Rough figures, taken from calculations and perturbed at random

monoclinic hafnium oxide (P2₁/c, no. 14), silicon-for-hafnium substitution complexed with a barium-for-hafnium substitution; approximate hybrid DFT (HSE06) (remark: some electrons of Si_Hf(-2) may be the host's own); pair binding energy (Fermi energy at the conduction band edge, positive means attraction) -0.04 eV